Rough figures, taken from calculations and perturbed at random

α-GaN, complex of Sc replacing Ga and C replacing Ga (Sc_Ga–C_Ga) / approximate HSE06 hybrid DFT / (+/0) donor level above the valence band: 3.58 eV
corundum (Al2O3), complex of Si replacing Al and Hf replacing Al (Si_Al–Hf_Al) / approximate HSE06 hybrid DFT / (0/2-) transition level above the valence band: 7.27 eV
monoclinic ZrO2 [P21/c], Cl on O's site next to Sc on Zr's site / approximate HSE06 hybrid DFT / acceptor ionization energy (0/-): 4.73 eV